compound	symmetry	system	theory	remark	result
tetragonal Ti₂PdPtCu₂Ga₂	P4̄m2	-	ML-r2SCAN meta-GGA	-	estimated E_gap 0.00 eV
cubic MgSe	F4̄3m	migration of the Se interstitial, path: the easiest	ML-r2SCAN+rVV10 on a learned potential's paths	-	migration barrier 0.40 eV
TiPdGe/AlN (101̄0) Schottky contact	-	-	ML-r2SCAN meta-GGA	-	interfacial energy per unit area (γ_int) 2.00 J m-2
30.8La₂O₃·49.6TiO₂·19.5Ta₂O₅ glass	-	-	ML-r2SCAN meta-GGA	a learned potential made the glass	DC dielectric constant 23.2
Zn7Sc8ThO24	P-1	(102) surface	ML-r2SCAN meta-GGA	-	surface energy 1.03 J m-2
(100)-oriented tetragonal Mg₄AuPt₃ surface	I4/mmm	-	ML-r2SCAN meta-GGA	-	work function 4.22 eV
amorphous Sb27Ge23Se50	-	-	ML-r2SCAN with HSE06's shift	a learned potential made the glass; this method failed a lab check	estimated band gap energy by the Tauc method 0.89 eV
(101̄4)-oriented rhombohedral BaPd₂Ge surface	R3̄m	-	ML-RPBE	-	DFT-RPBE OH adsorption energy -0.96 eV
amorphous Sn36Zn27Se19Al18 oxide	-	-	ML-r2SCAN+rVV10	a learned potential made the glass	mass density 5.42 g/cm³
monoclinic Ba₂MgGa₂P₄	C2/m	interstitial H atom, under the most favorable growth conditions for the defect	ML-r2SCAN with HSE06 band edges	further charges may be stable	formation energy with the Fermi level at midgap 0.93 eV
(101)-oriented tetragonal La₃ThO₆I surface	I4₁22	from the bulk band edges	ML-HSE06 hybrid DFT	-	ionization energy 5.66 eV
ScIn(PO4)2	I-4m2	neutral O vacancy, O-rich	ML-r2SCAN meta-GGA	-	defect formation enthalpy ΔHf 4.72 eV